Output of a DFT surrogate for known or invented materials (not calculations)

Calculations on Sc on Mg's site in MgHgSe2 (P3m1) with ML-DD-RSH-CAM (remark: further charges may be stable) yield a donor level (+1/0) above E_v of 1.61 eV.
With ML-hybrid DFT (HSE06), we obtain for Mg substituting for Hg in Ag2HgGeS4 (Pc) (remark: further charges may be stable) a donor level (+1/0) above E_v of 0.01 eV.
Calculations on Y on Ba's site in BaLa2ZnS5 (I4/mcm) with ML-r2SCAN with HSE06 band edges (remark: further charges may be stable) yield a donor level (+1/0) above E_v of 2.30 eV.
Calculations on Cr substituting for Ga in ordered Ga0.5Al0.5Sb (P-4m2) with ML-hybrid DFT (HSE06) (remark: further charges may be stable) yield a donor level (+1/0) above E_v of 0.01 eV.
With ML-hybrid DFT (HSE06), we obtain for Nb substituting for Hf in Ba2HfO4 (I4/mmm) (remark: further charges may be stable) a donor level (+1/0) above E_v of 3.76 eV.
Calculations on O substituting for C in Sc4C3 (I-43d) with ML-r2SCAN with HSE06 band edges (remark: further charges may be stable) yield a donor level (+1/0) above E_v of 0.95 eV.
Calculations on antisite Te on the Si sublattice in Ga2SiTe (I-42d) with ML-r2SCAN+rVV10 with HSE06 band edges (remark: further charges may be stable) yield a donor level (+1/0) above E_v of 1.23 eV.
Calculations on C substituting for S in BiRhS (P2_13) with ML-hybrid DFT (HSE06) (remark: further charges may be stable) yield a donor level (+1/0) above E_v of 0.39 eV.